Formula, Symmetry, Case, Method, Remark, Result
Cu1 Ga1 S1 Se1, "Cc, No. 9", "V_{S} center, in the growth that favours it most", ML-r2SCAN with HSE06 band edges, further charges may be stable, formation energy with Fermi level in mid gap 1.70 eV
Hg1 Rh2 Se4, "Fd-3m, No. 227", "Nd_{Hg} center, in the growth that favours it most", ML-r2SCAN with HSE06 band edges, further charges may be stable, formation energy with Fermi level in mid gap 1.64 eV
NaZnAsO4, P21/c, "Sm on Na's site, in the growth that favours it most", ML-r2SCAN with HSE06 band edges, further charges may be stable, formation energy with Fermi level in mid gap 1.19 eV
F4 Ge3 O4, "C2/c, No. 15", V_{F} center, "an ML model of the study of a defect (r2SCAN+rVV10, against HSE06's band edges)", further charges may be stable, "defect's formation energy in mid-gap, under the growth that favours it 0.41 eV"
AlPO4, I-4, "P on Al's site, in the growth that favours it most", ML-r2SCAN with HSE06 band edges, further charges may be stable, formation energy with Fermi level in mid gap 1.23 eV
Ca3 N3 V1, "Cmcm, No. 63", "Ba_{N} center, in the growth that favours it most", ML-r2SCAN with HSE06 band edges, further charges may be stable, formation energy with Fermi level in mid gap 4.47 eV
Cd2 Hg1 S3, "Cc, No. 9", "Y_{Hg} center, in the growth that favours it most", ML-r2SCAN+rVV10 with HSE06 band edges, further charges may be stable, formation energy with Fermi level in mid gap 0.67 eV
Ca3(BO3)2, R-3c, "Mo on B's site, in the growth that favours it most", ML-r2SCAN with HSE06 band edges, further charges may be stable, formation energy with Fermi level in mid gap 2.31 eV
Ba3ZnNb2O9, P-3m1, "Li on Zn's site, in the growth that favours it most", ML-r2SCAN with HSE06 band edges, further charges may be stable, formation energy with Fermi level in mid gap -0.33 eV
As2 Mg2 Sr1, "P-3m1, No. 164", "H_{i} center, in the growth that favours it most", ML-r2SCAN+rVV10 with HSE06 band edges, further charges may be stable, formation energy with Fermi level in mid gap 1.66 eV
K1 P3, "P1, No. 1", "K_{P} center, in the growth that favours it most", ML-r2SCAN with HSE06 band edges, further charges may be stable, formation energy with Fermi level in mid gap 1.95 eV
Cu1 La2 O6 Ti1, "P2_1/c, No. 14", H_{i} center, "an ML model of the study of a defect (r2SCAN, against HSE06's band edges)", further charges may be stable, "defect's formation energy in mid-gap, under the growth that favours it 0.77 eV"
MgMo2O7, P21/c, interstitial Te, "an ML model of the study of a defect (r2SCAN, against HSE06's band edges)", further charges may be stable, "defect's formation energy in mid-gap, under the growth that favours it 3.03 eV"
Se1 Te1 Zn2, "P-4m2, No. 115", "V_{Zn} center, in the growth that favours it most", ML-r2SCAN with HSE06 band edges, further charges may be stable, formation energy with Fermi level in mid gap 0.76 eV
Ba1 Cu1 Se3 Y1, "Cmcm, No. 63", "Li_{Y} center, in the growth that favours it most", ML-r2SCAN+rVV10 with HSE06 band edges, further charges may be stable, formation energy with Fermi level in mid gap 0.29 eV
In1 O4 Ta1, "P2/c, No. 13", "Ca_{In} center, in the growth that favours it most", ML-r2SCAN with HSE06 band edges, further charges may be stable, formation energy with Fermi level in mid gap 0.38 eV